ML-r²SCAN gives Y3RhAu2Zn3 in P-62m a shear elastic modulus of 27.5 GPa.

ML-PBEsol+U predicts that Be10Si3O16 in Pmn21 has a total (electronic + ionic) dielectric constant of 6.53.

ML-r²SCAN+rVV10 predicts that a film of rhombohedral RbDyS2(10-14) on orthorhombic Bi2TeO6(010) (remark: this method failed a lab check) has a work of separation of 1.17 J/m².

ML-r²SCAN+rVV10 predicts that non-crystalline Si-Mg-H (22 at.% Mg and 21 at.% H, balance Si, mass density 2.321 g cm⁻³) (remark: a learned potential made the glass) has a Young modulus of 89 GPa.

ML-r²SCAN+rVV10 gives the (0 0 1) facet of Sr2Mg4CuBi3As2 in P21/m a work function Φ of 3.89 eV.

ML-r²SCAN+rVV10 with HSE06 band edges predicts that LaInO3(001) with a Rh(001) overlayer has a ΦBn of 1.77 eV.

ML-r²SCAN+rVV10 predicts that Sb and Pt on each other's sites in Fe2SbPt2 in P63/mmc (charge: 0) has a site-exchange energy for two neighboring atoms of 1.66 eV.

ML-r²SCAN predicts that LiCaAg2SnBi in P-4m2 has an estimated electronic band gap of 0.00 eV.

ML-r²SCAN gives an AlSi/ZrO2 gate stack, interfacial oxygen 2 nm⁻² (remark: a learned potential made the glass) an unrelaxed work of separation of 3.11 J/m².

an ML model of a learned potential gives non-crystalline SiCaON (25.7 at.% Si, 15.7 at.% Ca, 41.6 at.% O and 17 at.% N) a mass per unit volume of 2.97 g/cm³.

ML-r²SCAN+rVV10 with HSE06 band edges predicts that F-43m ZnSe(110) on P63/mmc MgMoN2(10-12) has a hole barrier from ZnSe into MgMoN2 of -1.34 eV.

ML-HSE06 gives Ba8AgP5 in P2221 an electronic part of the relative permittivity (εel) of 9.1.

ML-r²SCAN predicts that Zr3Lu2Sn4 in C2/m has an estimated electronic band gap of 0.00 eV.

ML-r²SCAN gives amorphous Ga24Te33Se43 (remark: a learned potential made the glass) a zero-frequency dielectric constant of 19.2.

ML-r²SCAN predicts that NaTl3W2O8 in Pbcn has a mh* of 2.03 m_e.

ML-r²SCAN on a learned potential's paths predicts that migration of the Si vacancy in Li5Si2B12 in P21/m (path: the easiest) has an activation barrier for hopping of 1.58 eV.